# Properties predicted by machine learning for possibly hypothetical materials

Q: What does ML-r2SCAN+rVV10 give for the Al(111)–1L-SnS interface?
A: The unrelaxed work of adhesion is 0.54 J/m2.

Q: What does ML-r2SCAN+rVV10 give for the ZrSiTe–1L-GaSe interface?
A: The unrelaxed work of adhesion is 0.25 J/m2.

Task: estimate the ML-r2SCAN+rVV10 result for the ZrC(100)–1L-Bi<sub>2</sub>Te<sub>3</sub> interface.
Answer: unrelaxed work of adhesion 0.51 J/m2

Q: What does ML-r2SCAN+rVV10 give for the MoSi<sub>2</sub>(110)–1L-WSi<sub>2</sub>N<sub>4</sub> interface?
A: The unrelaxed work of adhesion is 0.37 J/m2.

Task: estimate the ML-r2SCAN+rVV10 result for the Cd(0001)–1L-GeSe interface.
Answer: unrelaxed work of adhesion 0.55 J/m2

Q: What does ML-r2SCAN+rVV10 give for the V(110)–1L-MoS<sub>2</sub> interface?
A: The unrelaxed work of adhesion is 2.55 J/m2.

Task: estimate the ML-r2SCAN+rVV10 result for monolayer MoSSe (Se side down) on Au(100).
Answer: unrelaxed work of adhesion 0.73 J/m2

Q: What does ML-r2SCAN+rVV10 give for the Cu(100)–1L-SnS interface?
A: The unrelaxed work of adhesion is 1.10 J/m2.